Machine-learning estimates for real and hypothetical materials (not calculations)

Ba2Sr2Si3P3Pt2 in Pmm2, no. 25 by ML-r2SCAN → shear modulus 34 GPa
CaHfV2O8 in P1, no. 1 by ML-r2SCAN → shear modulus 49 GPa